Surrogate-model predictions

estimated HSE06 run on hexagonal La2O3, Sn replacing a La atom beside I at an O site (remark: shallow levels aren't counted) finished: transition level for 0/-2 relative to the VBM = 4.51 eV
estimated r2SCAN run on zinc-blende GaP, Hf substituting Ga and migrating via a Ga vacancy [-2] finished: hopping barrier for long-range diffusion = 2.11 eV
ML-estimated HSE06 run on tetragonal SnO, hafnium substituting for tin beside a gallium atom occupying a tin site finished: binding energy (positive if they attract) (between neutral defects) = 0.06 eV
ML-estimated HSE06 run on hexagonal GaN, I replacing a N atom paired with Ti replacing a Ga atom (remark: shallow levels aren't counted) finished: E_C − ε(+2/0) = 0.33 eV